Learned estimates of DFT results for materials that may not exist:

crystal, theory, remark, static dielectric constant
amorphous Si31Ga23Se46, ML-r2SCAN, a learned potential made the glass, 11